These calculated values have been blurred a little, so none is exact.

For reference, the approximate r2SCAN+rVV10 with HSE06 band edges conduction band step from Li2S to Bi2MgO6 for Bi2MgO6(110)/Li2S(110) is -3.15 eV.
The approximate r2SCAN+rVV10 with HSE06 band edges conduction band step from Ca4P2O to YF3 for Pnma YF3(010) on I4/mmm Ca4P2O(001) is about 1.39 eV.
For a system consisting of Si2N2O(110)/InSe(0001) [P6_3/mmc], the approximate r2SCAN+rVV10 with HSE06 band edges conduction band step from InSe to Si2N2O is about 4.50 eV.
In the case of LiI(110)/AgGaSe2(101), the conduction band step from AgGaSe2 to LiI from approximate r2SCAN+rVV10 with HSE06 band edges is about 2.19 eV.
The approximate r2SCAN+rVV10 with HSE06 band edges prediction for the conduction band step from YOF to CdAs2O6 of CdAs2O6(10-11)/YOF(0001) is -3.66 eV.
As for As2Te3(001)/La2SiO5(10-1), the conduction band step from La2SiO5 to As2Te3 with approximate r2SCAN+rVV10 with HSE06 band edges comes out at -2.48 eV.
For ScAl3N4(010) [wurtzite (11-20)]/CuBSe2(101), the conduction band step from CuBSe2 to ScAl3N4 expected from approximate r2SCAN+rVV10 with HSE06 band edges is about 0.87 eV.
The table lists the approximate r2SCAN+rVV10 with HSE06 band edges conduction band step from AgTcO4 to Ag2ZnSnS4 for I-42m Ag2ZnSnS4(001) on I41/a AgTcO4(001) as about 0.35 eV.
In the case of SrN2O6(111)/WS2(0001), the conduction band step from WS2 to SrN2O6 from approximate r2SCAN+rVV10 with HSE06 band edges is about -0.40 eV.
Modelling ZrSe3(001)/BAs(110) with approximate r2SCAN+rVV10 with HSE06 band edges, one finds that the conduction band step from BAs to ZrSe3 is -1.39 eV.
System: NbO2(100)/SrZnO2(001); functional: approximate r2SCAN+rVV10 with HSE06 band edges; conduction band step from SrZnO2 to NbO2: -0.22 eV.
Note on Ca3PN(110)/orthorhombic BaTiO3(010): conduction band step from BaTiO3 to Ca3PN with approximate r2SCAN+rVV10 with HSE06 band edges is about 1.3 eV.
When trigonal Si3N4(10-10)/CaBr2(010) is treated with approximate r2SCAN+rVV10 with HSE06 band edges, the conduction band step from CaBr2 to Si3N4 is 1.32 eV.
Going by approximate r2SCAN+rVV10 with HSE06 band edges, the conduction band step from CdBr2 to MgAl2Se4 for MgAl2Se4(0001)/CdBr2(0001) [4H polytype] should be about 0.45 eV.
